## orthorhombic K₂BiNbO₆ (No. 26)
ML-r²SCAN results
ε_∞: 5.43

## (100)-oriented cubic NpBe₁₃ surface (No. 226)
ML-r²SCAN results
surface energy σ: 2.41 J/m^2

## MgMnMo3O8 (P63mc)
ML-r2SCAN+U and HSE06 results
low-frequency dielectric constant: 12.0

## BaPbCl2F2 (P-1)
ML-r2SCAN+rVV10 results
m_e*: 0.89 m₀

## tetragonal hafnium silicon selenide (HfSiSe) (No. 129), (102) slab
ML-r2SCAN+rVV10 results
vacuum work function: 4.65 eV

## cubic manganese (Mn) (No. 229), dilute Si dopant
ML-r²SCAN results
dissolution energy from the elemental solute: -0.81 eV

## monoclinic TiSi₈N₁₂ (No. 11)
ML-r2SCANh results
low-frequency dielectric constant: 9.5

## cubic antimony pentoxide (Sb₂O₅) (No. 225), (100) slab
ML-RPBE results
H adsorption energy (RPBE): -1.38 eV